# Properties predicted by machine learning for known or invented materials (not first-principles results)

amorphous SiO2/HfO2 with an oxide layer of 75% Ra and 25% Hg
functional: ML-DFT-r2SCAN
remark: a learned potential made the glass; this method failed a lab check; the HfO2 is largely crystalline
threshold shift: -1.26 V

a-SiO$_2$/a-HfO$_2$ (oxide layer: 75% Sc + 25% Pb)
functional: ML-DFT-r2SCAN
remark: a learned potential made the glass; this method failed a lab check; the HfO2 is largely crystalline
threshold shift: -0.34 V